Values estimated by a neural network

Zn3WN4 (space group Pmn21), (110) surface, from the bulk band edges by ML-r2SCAN → ionization potential 5.65 eV
Sm3TaO7 (space group C2221), (110) surface, from the bulk band edges by ML-r2SCAN+U (remark: 4f levels left out) → ionization potential 6.42 eV
NH5FeP3O10(011) slab (space group P21/c), from the bulk band edges by ML-r2SCAN+U → ionization potential 8.10 eV
NiScO3(10-14) slab (space group R-3), from the bulk band edges by ML-HSE06 → ionization potential 7.43 eV
Ga2AgAsTe2(100) slab (space group I-4m2), from the bulk band edges by ML-HSE06 → ionization potential 5.04 eV
NpSrLiO5(100) slab (space group C2/c), from the bulk band edges by ML-r2SCAN → ionization potential 5.64 eV
Al3Be3Dy4As9(011) slab (space group Cmme), from the bulk band edges by ML-r2SCAN (remark: 4f levels left out) → ionization potential 4.61 eV
Mo2RuAgO8(001) slab (space group C2/c), from the bulk band edges by ML-r2SCAN+U → ionization potential 5.36 eV
NH4CsMoSe4(130) slab (space group Cm), from the bulk band edges by ML-HSE06 → ionization potential 5.29 eV
TiZr2GeO8(101) slab (space group Pm), from the bulk band edges by ML-HSE06 → ionization potential 8.08 eV
Sc2AcK3Te6(20-1) slab (space group C2/m), from the bulk band edges by ML-r2SCAN+rVV10 → ionization potential 4.01 eV
Nd2Pb(SO4)2(ScO3)2 (space group P-1), (001) surface, from the bulk band edges by ML-r2SCAN+U (remark: 4f levels left out) → ionization potential 7.15 eV
CaAgF3 (space group Pnma), (112) surface, from the bulk band edges by ML-HSE06 → ionization potential 7.33 eV
cadmium germanium diphosphide (CdGeP2) (space group Pna21), (010) face, from the bulk band edges by ML-HSE06 → ionization potential 5.61 eV
Ca10Si6Ge4Sb5As15 (space group I-4), (100) surface, from the bulk band edges by ML-HSE06 → ionization potential 4.51 eV
Ta3NaO8(101) slab (space group P21/c), from the bulk band edges by ML-r2SCAN → ionization potential 8.53 eV